Machine-learning estimates, not calculations

At the ML-predicted r²SCAN level, chlorine diffusing interstitially in bixbyite Y₂O₃ (singly positive) shows a migration barrier of 1.67 eV.
According to ML-estimated HSE06, Al on C's site next to interstitial O in 3C-SiC (space group F-43m) (remark: shallow levels aren't counted) has a (+3/+2) thermodynamic transition level above the valence band edge of 0.25 eV.